Note: every value here is a machine-learned estimate of the named method's result; none was calculated or measured. Some random noise has been added.

If ML-estimated r2SCAN is used for an extra Zn atom between lattice sites at the SiGe3(001) face beneath a layer of a-Y0.9Hf0.1O1.55 (remark: an idealized interface; a learned potential made the glass), the resulting segregation energy per atom (most stable interface position minus a position inside the semiconductor) is -1.3 eV.
The work of separation (relaxed separated slabs minus the joined interface, per unit area, with the impurity on its preferred side) obtained with ML-estimated r2SCAN for a film of Ir(001) on baddeleyite-type ZrO2(-111) with O at 0.50 monolayer coverage at the interface (remark: not checked against measurements) is 0.59 J/m^2.
Evaluating the complex binding energy (positive if bound) for neutral pair from neutral constituents for the Pd_{Si}–Zn_{Si} pair in zinc-blende Si0.5Ge0.5 (an ordered alloy) with ML-estimated HSE06 gives 0.6 eV.
Applied to the complex formed when Au at an interstitial site joins a vacancy decorated with one C on adjacent substitutional sites in diamond cubic silicon, ML-estimated HSE06 gives the trap binding energy (last interstitial only, all species neutral, positive if trapped) as about 5.6 eV.
For reference, the ML-estimated HSE06 binding energy (positive if they attract) (between neutral defects) for Be on Si's site next to O on C's site in 3C-SiC (F-43m) is 4.3 eV.
The value we adopt for the ML-estimated HSE06 interstitial binding energy (relative to the existing neutral cluster and a distant neutral interstitial, positive if bound) of an extra Hf atom between lattice sites trapped by a cluster of three Zn substituted next to a vacancy in diamond-cubic Ge is about 2.3 eV.
We report the ML-estimated r2SCAN+rVV10 work of separation (relaxed separated slabs minus the joined interface, per unit area, with the impurity on its preferred side) for a layer of Ag(001) on a substrate of NbSi2(11-21) with C at 1/2 monolayer coverage sandwiched between them (remark: this method has passed no lab check, and failed one on pairs that react) as 1.90 J/m^2.
In ML-estimated HSE06, the Eb (neutral pair from neutral constituents, energy released on pairing) associated with the tellurium-hafnium pair (Te_O–Hf_i) in θ-Al2O3 is about -0.5 eV.
